Rough figures, taken from calculations and perturbed at random

Q: What does approximate HSE06 give for a complex of F at an O site and substitutional Ti on the Hf sublattice in HfO2 (Pca21)?
A: The binding energy (positive if they attract) (Fermi level at mid-gap) is -0.1 eV.

Task: estimate the approximate HSE06 result for oxygen replacing an arsenic atom beside gallium at an arsenic site in zinc-blende GaAs (F-43m).
Answer: transition level above valence band (0/-1) 0.62 eV

Q: What does approximate HSE06 give for a complex of Si on the Zr site and a H atom at an interstitial site in monoclinic ZrO2?
A: The energy gain upon Si_Zr(0) + H_i(-1) → Si_Zr–H_i(-1) is 1.36 eV.

Q: What does approximate HSE06 give for fluorine substituting for oxygen next to a lanthanum atom occupying an aluminum site in α-Al2O3?
A: The binding energy for all-neutral constituents is 1.27 eV.

Task: estimate the approximate HSE06 result for a complex of tellurium at a silicon site and a tellurium atom occupying a silicon site in Si-I.
Answer: energy lowering upon pairing, Te_Si(0) + Te_Si(+1) → Te_Si–Te_Si(+1) 0.72 eV

Q: What does approximate HSE06 give for the nearest-neighbour configuration of B substituting for Ga and one Sc atom in place of a host Ga atom in wurtzite GaN?
A: The stabilization energy of the pair in B_Ga(+1) + Sc_Ga(0) → B_Ga–Sc_Ga(+1) is 0.38 eV.

Q: What does approximate HSE06 give for interstitial H in cubic Sc2O3?
A: The thermodynamic +1/-1 level above the valence band is 3.86 eV.

Q: What does approximate HSE06 give for Si occupying one Ge site next to one N atom in place of a host Ge atom in germanium?
A: The ε(+1/0) referenced to the valence band edge is -0.59 eV.

Q: What does approximate HSE06 give for a nearest-neighbor pair of substitutional nitrogen on the oxygen sublattice and a N_O substitution in crystalline InGaZnO4, with Ga and Zn ordered in rows?
A: The -1/-2 charge-state transition energy above the VBM is 2.3 eV.

Task: estimate the approximate HSE06 result for interstitial Ta [+5] in HfZrO4 (ordered ferroelectric) (remark: The r2SCAN search in the smaller supercell gave a path whose top lies 0.3 eV above this path's highest saddle in that same cell; r2SCAN's barrier changed by -0.65 eV from the smaller supercell to the larger, so it may not be converged in the cell's size).
Answer: rate-limiting migration barrier (along [1 0 -1]) 2.62 eV

Task: estimate the approximate HSE06 result for a complex of phosphorus at a silicon site and a silicon vacancy in 4H-SiC (P63mc) (remark: P_Si–v_Si can rearrange into a lower defect).
Answer: (-1/-2) level measured from the valence band maximum 2.59 eV

Task: estimate the approximate HSE06 result for substitutional Si on the Hf sublattice in hafnon, HfSiO4.
Answer: transition level for -1/-2 relative to the VBM 5.95 eV

Task: estimate the approximate HSE06 result for interstitial K diffusion in SiGe (F-43m) (ordered zinc-blende, charge +1).
Answer: activation energy for migration (in all three dimensions) 1.86 eV

Task: estimate the approximate HSE06 result for Si on the N sublattice and a single B atom replacing Si on neighbouring sites in β-Si3N4 (P63/m) (remark: B_Si–Si_N(-2) can rearrange into a lower defect; B_Si–Si_N can rearrange into a lower defect).
Answer: binding energy (positive if they attract) (B_Si(-1) + Si_N(-1) → B_Si–Si_N(-2)) 0.25 eV

Task: estimate the approximate HSE06 result for Cu in interstitial configuration carrying total charge +2 in β-Ga2O3 (unpaired electrons: 1).
Answer: migration barrier (along [0 1 0]) 0.51 eV

Q: What does approximate HSE06 give for the As interstitial, q = +3 in tetragonal SrTiO3 (remark: At the highest saddle the closed shell isn't the lowest electronic state)?
A: The migration enthalpy (in all three dimensions) is 2.02 eV.